Learned estimates of DFT results for materials that may not exist (not simulated directly):

| formula | space group | system | functional | remark | result |
|---|---|---|---|---|---|
| tetragonal Tb₃Ru₂Ga₉ | P4₂mc, No. 105 | - | ML-DFT (r2SCAN) | - | plasma frequency 2.3 eV |
| Ti4SrGaN2 | P-6m2 | - | ML-DFT (r2SCAN) | - | plasma frequency 3.0 eV |
| tetragonal TlInGa₂N₄ | I4̄2m, No. 121 | - | ML-hybrid DFT (HSE06) | - | electronic permittivity 7.5 |
| monoclinic HfSnO₄ | Cm, No. 8 | substitutional Nb impurity at the Hf site | ML-r²SCAN with HSE06 band edges | further charges may be stable | transition level above valence band (+1/0) 3.3 eV |
| α-B₆O (011̄2)/tetragonal strontium hydride bromide (001) | - | - | ML-r²SCAN+rVV10 with HSE06 band edges | - | valence offset (film less substrate) 1.4 eV |
| GeSi2Sb4 | I-42m | - | ML-hybrid DFT (HSE06) | - | predicted band gap 0.1 eV |
| tetragonal NbAl₈Cr₅SbW | P4bm, No. 100 | - | ML-DFT (r2SCAN) | - | plasma frequency 2.3 eV |
| amorphous Si96Zr4 oxide | - | - | ML-DFT (r2SCAN) | a learned potential made the glass | static dielectric constant 4.0 |
| Rb2CdGeS4 | Pca21 | temperature: 300 | ML-r²SCAN+rVV10 | - | mean lattice thermal conductivity with one isotope of each element at 300 K by the Boltzmann equation in r2SCAN 0.5 W/(m K) |
| Ag9(AsO4)8 | P-1 | - | ML-r²SCAN+U | - | predicted band gap 0.5 eV |
| amorphous Mg61B39 oxynitride with 8% N | - | - | ML-r²SCAN with HSE06's shift | a learned potential made the glass; this method failed a lab check | predicted Tauc gap 5.4 eV |
| orthorhombic LiMn₄Pt₃ | Pmmm, No. 47 | - | ML-DFT (r2SCAN) | - | bulk modulus 136 GPa |
| barium (110)/molybdenum trioxide (100) (molybdite structure) interface | - | - | ML-r²SCAN+rVV10 with HSE06 band edges | - | electron barrier 0.3 eV |
| orthorhombic Sr₄Cu₃O₆(O₂) | Cmcm, No. 63 | (010) surface | ML-r²SCAN+U+rVV10 | - | ionization potential 4.1 eV |
| interface of In₀.₁₈₇₅Al₀.₁₈₇₅Ga₀.₆₂₅As₀.₅Sb₀.₅ with Ge₀.₈₇₅Si₀.₁₂₅, (001) orientation, at the in-plane lattice constant of In₀.₃₁₂₅Ga₀.₆₈₇₅As | - | - | ML-HSE06 + spin-orbit coupling | this method failed a lab check | electron barrier from the first layer into the second -0.3 eV |
| ruthenium (0001)/calcium tungstate (112) (scheelite structure) interface | - | - | ML-r²SCAN+rVV10 with HSE06 band edges | - | electron barrier 1.5 eV |
| a-Hf₂₆.₆La₄.₇Nb₂.₄O₆₆.₃ | - | - | ML-DFT (r2SCAN) | a learned potential made the glass | static dielectric constant 20 |
| KYSiSe4 | P21 | Y and Si on each other's sites, charge: 0 | ML-r²SCAN+rVV10 | - | energy to exchange two nearby atoms 2.9 eV |
| tetragonal Zn₂GaVN₄ | I4̄, No. 82 | - | ML-DFT (r2SCAN) | - | electronic permittivity 7.5 |
| orthorhombic AlZn₂GaP₂Se₂ | Pca2₁, No. 29 | 300 K | ML-DFT (r2SCAN) | - | isotopically pure lattice thermal conductivity 17 W/(m K) |
| tetragonal Ag₃InB₂S₆ | I4̄, No. 82 | - | ML-r²SCAN and r²SCAN+rVV10 | - | electronic permittivity 6.8 |
| monoclinic TbHfSe₃Cl | C2/m, No. 12 | - | ML-hybrid DFT (HSE06) | 4f levels left out | predicted band gap 1.8 eV |
| bilayer Ta3SeBr7 | - | - | ML-r²SCAN+rVV10 | this method failed a lab check | work of separation 0.25 J/m² |
| orthorhombic K₂CaAcMgAs₃ | Pnma, No. 62 | - | ML-r²SCAN+rVV10 | - | bulk modulus 34 GPa |
| TlSrHfSbO6 | F-43m | - | ML-DFT (r2SCAN) | - | electronic permittivity by r2SCAN 4.7 |
| orthorhombic In₂(SeO₃)F₂(101) | Pnma, No. 62 | from the bulk band edges | ML-r²SCAN+U | - | ionization potential 6.4 eV |
| cubic vanadium nitride (100) on top of titanium disilicide (001) (Cmcm), coincidence cell 3 | - | - | ML-r²SCAN+rVV10 | this method failed a lab check | work of separation 1.7 J/m² |
| amorphous gallium-tellurium-selenium (14 at.% Ga, 12 at.% Te and 74 at.% Se) | - | - | ML-r²SCAN+rVV10 | a learned potential made the glass | density 4.6 g/cm³ |
| a-La₁₆.₂Si₁₅.₁Zr₄.₇O₆₄ | - | - | ML-r²SCAN with HSE06's shift | a learned potential made the glass; this method failed a lab check | predicted Tauc gap 5.8 eV |
| osmium (101̄0)/ML hafnium disulfide | - | - | ML-r²SCAN+rVV10 | - | unrelaxed work of separation 1.9 J/m² |
| rhombohedral B₂As₂Te₃Se₃ | R3m, No. 160 | - | ML-r²SCAN+rVV10 | - | static dielectric constant 27 |
| Ag6HgBr8 | Fm-3m | - | ML-hybrid DFT (HSE06) | - | predicted band gap 1.5 eV |